Estimated by a model fitted to DFT

ML-predicted HSE06 gives a defect pair of an iron substitutional on hafnium and a sodium interstitial in monoclinic hafnium oxide (#14) a binding energy (positive if they attract) (Fe_Hf(+1) + Na_i(+1) → Fe_Hf–Na_i(+2)) of 0.07 eV.

estimated HSE06 gives C on O's site next to interstitial Cl in alpha-Al2O3 (R-3c) a binding energy (positive if they attract) (C_O(+6) + Cl_i(+1) → C_O–Cl_i(+7)) of -1.08 eV.

surrogate HSE06 gives a defect pair of a chromium interstitial and a nitrogen interstitial in cubic indium oxide a binding energy (positive if they attract) (Fermi level at the conduction band's bottom) of 1.41 eV.

ML-predicted r²SCAN gives migration of the Re_{Zn}–V_{Zn} pair in zinc oxide (ZnO) (#186) (wurtzite, charge state +1) a migration barrier of 2.27 eV.

surrogate HSE06 gives a defect pair of a ruthenium substitutional on silicon and a potassium interstitial in 4H-silicon carbide (remark: shallow levels aren't counted) a transition level above valence band (+2/+1) of 1.03 eV.

ML-predicted HSE06 predicts that a vacancy of Ga next to interstitial Ni in zinc-blende GaAs (F-43m) has a binding energy (positive if they attract) (v_Ga(-1) + Ni_i(0) → v_Ga–Ni_i(-1)) of 1.77 eV.

ML-predicted HSE06 gives a defect pair of a carbon substitutional on oxygen and a scandium substitutional on silicon in alpha-quartz silica a binding energy (positive if they attract) (Fermi level at the conduction band's bottom) of -1.32 eV.

estimated HSE06 gives a defect pair of a potassium substitutional on indium and a tin substitutional on indium in zinc-blende indium phosphide a binding energy (positive if they attract) (K_In(-1) + Sn_In(+1) → K_In–Sn_In(0)) of 0.49 eV.

ML-predicted HSE06 predicts that a defect pair of a strontium substitutional on zinc and a manganese interstitial in zinc-blende ZnS (#216) has a binding energy (positive if they attract) (Sr_Zn(0) + Mn_i(+1) → Sr_Zn–Mn_i(+1)) of 0.19 eV.

ML-estimated HSE06 gives a defect pair of a beryllium substitutional on aluminum and a chlorine substitutional on arsenic in zinc-blende aluminum arsenide a binding energy (positive if they attract) (Be_Al(-1) + Cl_As(0) → Be_Al–Cl_As(-1)) of 0.54 eV.

ML-predicted HSE06 predicts that a defect pair of a beryllium substitutional on boron and an iron substitutional on boron in hexagonal boron nitride has a binding energy (positive if they attract) (Be_B(0) + Fe_B(+1) → Be_B–Fe_B(+1)) of 1.03 eV.

ML-predicted HSE06 predicts that a defect pair of a germanium substitutional on hafnium and a tantalum substitutional on hafnium in zircon-type hafnium silicate has a binding energy (positive if they attract) (between neutral defects) of 0.18 eV.

surrogate HSE06 predicts that a defect pair of a hafnium substitutional on zirconium and a potassium interstitial in baddeleyite (zirconia) (remark: shallow levels aren't counted) has a transition level above valence band (+1/-1) of 5.09 eV.

estimated HSE06 gives a defect pair of a vacancy on the scandium sublattice and a potassium interstitial in cubic scandium oxide (#206) (remark: shallow levels aren't counted) a transition level above valence band (+2/+1) of 0.57 eV.

surrogate HSE06 predicts that As on O's site next to interstitial K in wurtzite BeO (P63mc) (remark: shallow levels aren't counted) has a transition level below conduction band (+4/+3) of 9.3 eV.

surrogate HSE06 gives a defect pair of a germanium substitutional on yttrium and a zinc substitutional on yttrium in cubic yttrium oxide (#206) a binding energy (positive if they attract) (between neutral defects) of 3.88 eV.